Y5SbSe4 (space group Cmcm, #63)
functional: ML-r2SCAN
hyperbolic bandwidth: 0.000 eV

Ca4ScN3 (space group R-3m)
functional: ML-r2SCAN
hyperbolic bandwidth: 0.511 eV

Sr2Ni6ZnB (space group R-3m)
functional: ML-r2SCAN
hyperbolic bandwidth: 0.000 eV

Sr2Sb4HfSn3 (space group P-4m2, #115)
functional: ML-r2SCAN
hyperbolic bandwidth: 0.143 eV

Ca3PdY2 intermetallic (space group Cmmm, #65)
functional: ML-r2SCAN
hyperbolic bandwidth: 0.000 eV

LiSmHf2 (space group Cmcm)
functional: ML-r2SCAN
hyperbolic bandwidth: 0.000 eV

YVAl intermetallic (space group P4/nmm, #129)
functional: ML-r2SCAN
hyperbolic bandwidth: 0.000 eV

TmRh10Ga2 intermetallic (space group P4/nmm, #129)
functional: ML-r2SCAN
hyperbolic bandwidth: 0.000 eV

Y4Al15Zn8Cu8Ag15 (space group P-3m1, #164)
functional: ML-r2SCAN
hyperbolic bandwidth: 0.000 eV

SrAl2 intermetallic (space group P-3m1, #164)
functional: ML-r2SCAN
hyperbolic bandwidth: 0.000 eV

Gd2Pt4Zn3Al intermetallic (space group P-4m2, #115)
functional: ML-r2SCAN
hyperbolic bandwidth: 0.000 eV

Y2Ti4GaRh11W4 (space group Imm2)
functional: ML-r2SCAN
hyperbolic bandwidth: 0.000 eV